Neural-network predictions for known or invented materials (not calculations):

crystal & functional & remark & result \\
\hline
a-Zr0.7Sr0.3O1.24N0.31/4H-SiC & ML-r²SCAN with hybrid band edges & a learned potential made the glass; this method failed a lab check & ΔE_c (Zr0.7Sr0.3O1.24N0.31 minus 4H-SiC) 0.11 eV \\
a-Mn0.8Y0.2O1.9/4H-SiC & ML-r²SCAN with hybrid band edges & a learned potential made the glass; this method failed a lab check & ΔE_c (Mn0.8Y0.2O1.9 minus 4H-SiC) -0.41 eV \\
a-Ca0.6Zr0.4O1.02N0.25/3C-SiC & ML-r²SCAN with hybrid band edges & a learned potential made the glass; this method failed a lab check & ΔE_c (Ca0.6Zr0.4O1.02N0.25 minus 3C-SiC) 2.01 eV \\
a-TbYO3/4H-SiC & ML-r²SCAN with hybrid band edges & a learned potential made the glass; this method failed a lab check; 4f levels left out & ΔE_c (TbYO3 minus 4H-SiC) -0.19 eV \\
a-La0.9Ga0.1O1.5/MoS2 monolayer & ML-r²SCAN with hybrid band edges & a learned potential made the glass; this method failed a lab check & ΔE_c (La0.9Ga0.1O1.5 minus MoS2) 3.70 eV \\
amorphous Si0.8Ti0.2O2 on 4H-SiC & ML-r²SCAN with hybrid band edges & a learned potential made the glass; this method failed a lab check & ΔE_c (Si0.8Ti0.2O2 minus 4H-SiC) 1.52 eV \\
a-Si0.7Nb0.3O2.15/GaN & ML-r²SCAN with hybrid band edges & a learned potential made the glass; this method failed a lab check & ΔE_c (Si0.7Nb0.3O2.15 minus GaN) 1.89 eV \\
a-In0.5P0.5O1.22N0.52/Si & ML-r²SCAN with hybrid band edges & a learned potential made the glass; this method failed a lab check & ΔE_c (In0.5P0.5O1.22N0.52 minus Si) 0.47 eV \\
amorphous Nb2Zr2O9 on Si & ML-r²SCAN with hybrid band edges & a learned potential made the glass; this method failed a lab check & ΔE_c (Nb2Zr2O9 minus Si) 0.41 eV \\
a-Mg0.9P0.1O1.05/MoS2 monolayer & ML-r²SCAN with hybrid band edges & a learned potential made the glass; this method failed a lab check & ΔE_c (Mg0.9P0.1O1.05 minus MoS2) 3.16 eV \\
a-Ga0.6Si0.4O1.7/InP & ML-r²SCAN with hybrid band edges & a learned potential made the glass; this method failed a lab check & ΔE_c (Ga0.6Si0.4O1.7 minus InP) 1.82 eV \\
amorphous Ti0.8La0.2O1.9 on 3C-SiC & ML-r²SCAN with hybrid band edges & a learned potential made the glass; this method failed a lab check & ΔE_c (Ti0.8La0.2O1.9 minus 3C-SiC) 1.16 eV \\
a-Hf0.6B0.4O1.8/GaN & ML-r²SCAN with hybrid band edges & a learned potential made the glass; this method failed a lab check & ΔE_c (Hf0.6B0.4O1.8 minus GaN) 2.59 eV \\
amorphous Sc0.8Sr0.2O1.4 on GaN & ML-r²SCAN with hybrid band edges & a learned potential made the glass; this method failed a lab check & ΔE_c (Sc0.8Sr0.2O1.4 minus GaN) 1.83 eV \\
a-TaTbO4/InGaSb2 & ML-r²SCAN with hybrid band edges & a learned potential made the glass; this method failed a lab check; 4f levels left out & ΔE_c (TaTbO4 minus InGaSb2) 2.58 eV \\
a-Mg0.7Ta0.3O1.45/MoS2 monolayer & ML-r²SCAN with hybrid band edges & a learned potential made the glass; this method failed a lab check & ΔE_c (Mg0.7Ta0.3O1.45 minus MoS2) 2.78 eV \\
a-Dy0.9Si0.1O1.13N0.28/MoS2 monolayer & ML-r²SCAN with hybrid band edges & a learned potential made the glass; this method failed a lab check; 4f levels left out & ΔE_c (Dy0.9Si0.1O1.13N0.28 minus MoS2) 2.88 eV \\
a-La0.9Tm0.1O0.91N0.39/GaP & ML-r²SCAN with hybrid band edges & a learned potential made the glass; this method failed a lab check; 4f levels left out & ΔE_c (La0.9Tm0.1O0.91N0.39 minus GaP) 0.36 eV \\
amorphous Sr0.7Al0.3O1.59N0.18 on GaN & ML-r²SCAN with hybrid band edges & a learned potential made the glass; this method failed a lab check & ΔE_c (Sr0.7Al0.3O1.59N0.18 minus GaN) 1.68 eV \\
amorphous Mg0.5Y0.5O1.07N0.12 on monolayer MoS2 & ML-r²SCAN with hybrid band edges & a learned potential made the glass; this method failed a lab check & ΔE_c (Mg0.5Y0.5O1.07N0.12 minus MoS2) 2.97 eV \\
amorphous B0.8Si0.2O1.6 on 4H-SiC & ML-r²SCAN with hybrid band edges & a learned potential made the glass; this method failed a lab check & ΔE_c (B0.8Si0.2O1.6 minus 4H-SiC) 3.73 eV \\
a-Hf0.8Sr0.2O1.1N0.47/WSe2 monolayer & ML-r²SCAN with hybrid band edges & a learned potential made the glass; this method failed a lab check & ΔE_c (Hf0.8Sr0.2O1.1N0.47 minus WSe2) 2.10 eV \\
a-Hf0.6Nb0.4Se2.2/Ga2AsSb & ML-r²SCAN with hybrid band edges & a learned potential made the glass; this method failed a lab check & ΔE_c (Hf0.6Nb0.4Se2.2 minus Ga2AsSb) 1.30 eV \\
a-DyO1.29N0.14/Ge & ML-r²SCAN with hybrid band edges & a learned potential made the glass; this method failed a lab check; 4f levels left out & ΔE_c (Dy1O1.29N0.14 minus Ge) 2.18 eV \\
amorphous Nd0.6B0.4O1.09N0.27 on monolayer WS2 & ML-r²SCAN with hybrid band edges & a learned potential made the glass; this method failed a lab check; 4f levels left out & ΔE_c (Nd0.6B0.4O1.09N0.27 minus WS2) 2.93 eV \\
a-Pr2O3/SiGe3 & ML-r²SCAN with hybrid band edges & a learned potential made the glass; this method failed a lab check; 4f levels left out & ΔE_c (Pr2O3 minus SiGe3) 2.21 eV \\
amorphous Ge0.9Al0.1O1.95 on InGaSb2 & ML-r²SCAN with hybrid band edges & a learned potential made the glass; this method failed a lab check & ΔE_c (Ge0.9Al0.1O1.95 minus InGaSb2) 1.81 eV \\
amorphous Si0.7Ga0.3O1.59N0.18 on 4H-SiC & ML-r²SCAN with hybrid band edges & a learned potential made the glass; this method failed a lab check & ΔE_c (Si0.7Ga0.3O1.59N0.18 minus 4H-SiC) 1.38 eV \\
a-Nd0.6Hf0.4O1.7/MoS2 monolayer & ML-r²SCAN with hybrid band edges & a learned potential made the glass; this method failed a lab check; 4f levels left out & ΔE_c (Nd0.6Hf0.4O1.7 minus MoS2) 3.42 eV \\
a-Ti0.8Gd0.2O1.63N0.18/GaN & ML-r²SCAN with hybrid band edges & a learned potential made the glass; this method failed a lab check & ΔE_c (Ti0.8Gd0.2O1.63N0.18 minus GaN) 0.54 eV \\
a-Nb0.9Si0.1O2.45/MoSe2 monolayer & ML-r²SCAN with hybrid band edges & a learned potential made the glass; this method failed a lab check & ΔE_c (Nb0.9Si0.1O2.45 minus MoSe2) -0.11 eV \\
a-Ti0.8P0.2O2.1/GaN & ML-r²SCAN with hybrid band edges & a learned potential made the glass; this method failed a lab check & ΔE_c (Ti0.8P0.2O2.1 minus GaN) 1.01 eV \\